Rough figures, taken from calculations and perturbed at random.

We report the approximate hybrid DFT (HSE06) binding energy (positive if they attract) (Fermi level at the valence band's top) for a nearest-neighbor Zn(Ga)–Vac(Ga) pair in gallium(III) phosphide (remark: Zn_Ga–v_Ga(0) can rearrange into a lower defect; the host may rearrange around Zn_Ga–v_Ga(0); Zn_Ga–v_Ga can rearrange into a lower defect; v_Ga can rearrange into a lower defect) as 0.84 eV.
Going by approximate DFT (r2SCAN), the segregation energy (from the interior of Ge) for Al in place of Ge or Si at the interface of Ge on Si(110) (0.8×10¹⁴ per cm²) should be about 0.0 eV.
The value we adopt for the approximate r2SCAN+rVV10 with HSE06 band edges electron barrier from the lower sheet into the upper of a MgAl2Se4/germanium monosulfide heterobilayer is -0.19 eV.
Approximate DFT (r2SCAN) | Be-vacancy-assisted migration of Be-site Ca in beryllia (P6_3mc, wurtzite, charge state -2) | upper bound on the migration barrier (in all three dimensions) | about 2.8 eV
Result for crystalline NbTiN2 on amorphous HfO2 (remark: a learned potential made the glass), approximate DFT (r2SCAN) level, unrelaxed work of separation: 2.0 J/m².
At the approximate DFT (r2SCAN) level, the transition level above valence band (0/-2) for Mg on Ga's site next to interstitial H in zinc-blende GaAs (F-43m) is 1.8 eV.
Result for a nearest-neighbor N(i)–N(i) pair in m-hafnium dioxide, approximate hybrid DFT (HSE06) level, metastable transition level below conduction band (+2/+1): about 2.72 eV.
Entry for Ta(i) diffusion in stannic oxide (P4_2/mnm, rutile, charge state +5) (remark: r2SCAN's barrier changed by -0.42 eV from the smaller supercell to the larger, so it may not be converged in the cell's size; The lowest form's or the saddle's largest moves, in the smaller cell and then in HSE06, add up to over 0.8 Å, so HSE06's value is less sure): approximate DFT (r2SCAN) upper bound on the migration barrier (within the (0 0 1) plane) = 1.26 eV.
For the conduction offset (film less substrate) of InGaP2(001) [zincblende (100)] deposited on cubic carbon(100), approximate r2SCAN+rVV10 with HSE06 band edges yields -3.11 eV.
In approximate DFT (r2SCAN), the migration barrier (in all three dimensions) associated with F(i) diffusion in boron nitride (F-43m, zinc-blende, charge state +1) (remark: r2SCAN's barrier changed by +0.38 eV from the smaller supercell to the larger, so it may not be converged in the cell's size) is about 1.6 eV.
